Machine-learning estimates, not calculations

A Ge–Ni defect pair (Ge_Si–Ni_i) in c-Si was studied in ML-predicted HSE06, where its binding energy (positive if they attract) (Ge_Si(0) + Ni_i(0) → Ge_Si–Ni_i(0)) equals -0.07 eV. Within surrogate HSE06, a Zn–Li defect pair (Zn_Si–Li_i) in α-quartz O2Si is found to have a binding energy (positive if they attract) (Zn_Si(0) + Li_i(+1) → Zn_Si–Li_i(+1)) of 0.66 eV. A Mn–vacancy defect pair (Mn_Sc–V_O) in cubic O3Sc2 was studied in ML-estimated HSE06, where its binding energy (positive if they attract) (Mn_Sc(+2) + v_O(+2) → Mn_Sc–v_O(+4)) equals -0.93 eV. P on Si's site next to interstitial Li in zinc-blende SiGe [F-43m] (an ordered alloy) was studied in ML-HSE06, where its binding energy (positive if they attract) (P_Si(+1) + Li_i(+1) + 2 e⁻ → P_Si–Li_i(0)) equals 0.15 eV. Within ML-predicted HSE06, F on S's site next to interstitial vanadium (V, which isn't a vacancy) in 2H-MoS2 [P63/mmc] is found to have a binding energy (positive if they attract) (between neutral defects) of 1.15 eV. Within surrogate HSE06, an As–H defect pair (As_C–H_i) in 4H-CSi is found to have a binding energy (positive if they attract) (As_C(+1) + H_i(+1) → As_C–H_i(+2)) of -0.35 eV. Within ML-predicted HSE06, a Te–Zn defect pair (Te_O–Zn_Y) in cubic O3Y2 is found to have a binding energy (positive if they attract) (Fermi level at mid-gap) of 1.56 eV. A P–P defect pair (P_Zr–P_Zr) in baddeleyite (O2Zr) was studied in ML-estimated HSE06, where its binding energy (positive if they attract) (P_Zr(-1) + P_Zr(-1) → P_Zr–P_Zr(-2)) equals 1.05 eV. Within ML-HSE06, a B–Cl defect pair (B_Al–Cl_N) in 2H-AlN is found to have a binding energy (positive if they attract) (B_Al(0) + Cl_N(+1) → B_Al–Cl_N(+1)) of 1.41 eV. Within ML-estimated HSE06, a Ca–Te defect pair (Ca_Zr–Te_O) in ordered Hf0.5Zr0.5O2 [Pc] (an ordered alloy) is found to have a binding energy (positive if they attract) (Ca_Zr(-2) + Te_O(+4) → Ca_Zr–Te_O(+2)) of 2.23 eV. Within surrogate HSE06, an Al–Be defect pair (Al_Cd–Be_Cd) in sphalerite-type CdTe is found to have a binding energy (positive if they attract) (Al_Cd(+1) + Be_Cd(0) → Al_Cd–Be_Cd(+1)) of 0.04 eV. Y on La's site next to interstitial C in rhombohedral LaAlO3 [R-3c] was studied in estimated HSE06, where its binding energy (positive if they attract) (Y_La(0) + C_i(-2) → Y_La–C_i(-2)) equals 0.33 eV. A C–Na defect pair (C_La–Na_La) in A-La2O3 was studied in ML-estimated HSE06, where its binding energy (positive if they attract) (C_La(+2) + Na_La(0) → C_La–Na_La(+2)) equals 0.85 eV. Within estimated HSE06, an Al–P defect pair (Al_Hf–P_O) in polar orthorhombic HfO2 [Pca2_1] is found to have a binding energy (positive if they attract) (Fermi level at mid-gap) of 0.47 eV. Within ML-estimated HSE06, a Ta–Co defect pair (Ta_Si–Co_i) in O4SiZr [I4_1/amd] is found to have a binding energy (positive if they attract) (Ta_Si(+1) + Co_i(+1) → Ta_Si–Co_i(+2)) of -0.05 eV. Within ML-HSE06, a Be–Mo defect pair (Be_Ga–Mo_Ga) in β-Ga2O3 [C2/m] is found to have a binding energy (positive if they attract) (Be_Ga(-1) + Mo_Ga(+2) → Be_Ga–Mo_Ga(+1)) of 0.97 eV. Within ML-predicted HSE06, a C–Hf defect pair (C_In–Hf_Ga) in CuAu-type In0.5Ga0.5As (an ordered alloy) is found to have a binding energy (positive if they attract) (C_In(+1) + Hf_Ga(+1) → C_In–Hf_Ga(+2)) of -0.01 eV. Within ML-estimated HSE06, a C–Na defect pair (C_P–Na_i) in zinc-blende InP [F-43m] is found to have a binding energy (positive if they attract) (C_P(-1) + Na_i(+1) → C_P–Na_i(0)) of 0.39 eV. Within surrogate HSE06, a Mg–Cu defect pair (Mg_Ga–Cu_i) in zinc-blende AsGa is found to have a binding energy (positive if they attract) (Fermi level at the conduction band's bottom) of 0.5 eV. Within ML-predicted HSE06, a Fe–Ga defect pair (Fe_Si–Ga_Hf) in hafnon (HfO4Si) is found to have a binding energy (positive if they attract) (Fermi level at mid-gap) of 0.02 eV. Within ML-estimated HSE06, a vacancy–Mn defect pair (V_Al–Mn_i) in α-Al2O3 [R-3c] is found to have a binding energy (positive if they attract) (v_Al(-2) + Mn_i(+3) → v_Al–Mn_i(+1)) of 5 eV. A Zn–F defect pair (Zn_W–F_i) in 2H-S2W was studied in surrogate HSE06, where its binding energy (positive if they attract) (Zn_W(0) + F_i(-1) + h⁺ → Zn_W–F_i(0)) equals 0.52 eV. A pair made of a substitutional vanadium impurity and interstitial O in diamond (C) was studied in ML-estimated HSE06, where its binding energy (positive if they attract) (vanadium_C(-1) + O_i(0) → vanadium_C–O_i(-1)) equals 2.98 eV. A Fe–H defect pair (Fe_i–H_i) in cubic TeZn was studied in ML-HSE06, where its binding energy (positive if they attract) (Fe_i(+1) + H_i(-1) → Fe_i–H_i(0)) equals 0.79 eV. A Sn–Ti defect pair (Sn_W–Ti_W) in 2H-Se2W was studied in ML-predicted HSE06, where its binding energy (positive if they attract) (Sn_W(0) + Ti_W(0) → Sn_W–Ti_W(0)) equals 0.07 eV. Be on In's site next to Sc on In's site in bixbyite In2O3 [Ia-3] was studied in estimated HSE06, where its binding energy (positive if they attract) (Be_In(+1) + Sc_In(+1) → Be_In–Sc_In(+2)) equals 0.41 eV. Within surrogate HSE06, a Sc–Li defect pair (Sc_Ge–Li_i) in rutile GeO2 [P4_2/mnm] is found to have a binding energy (positive if they attract) (Sc_Ge(0) + Li_i(+1) → Sc_Ge–Li_i(+1)) of 0.31 eV. Be on B's site next to P on B's site in h-BN [P63/mmc] was studied in ML-HSE06, where its binding energy (positive if they attract) (Fermi level at the valence band's top) equals 1.45 eV. A Ba–N defect pair (Ba_Mg–N_i) in rock-salt MgO was studied in ML-predicted HSE06, where its binding energy (positive if they attract) (between neutral defects) equals 0.21 eV. A Hf–Y defect pair (Hf_Si–Y_Si) in beta-N4Si3 was studied in ML-predicted HSE06, where its binding energy (positive if they attract) (Fermi level at the conduction band's bottom) equals -0.96 eV. A Ti–Be defect pair (Ti_Zn–Be_i) in GaInO4Zn [P2/m] (an ordered alloy) was studied in ML-estimated HSE06, where its binding energy (positive if they attract) (Fermi level at the conduction band's bottom) equals -0.87 eV. Within estimated HSE06, Ta on Sn's site next to Y on Sn's site in rutile SnO2 [P42/mnm] is found to have a binding energy (positive if they attract) (Ta_Sn(+1) + Y_Sn(0) → Ta_Sn–Y_Sn(+1)) of 0.43 eV.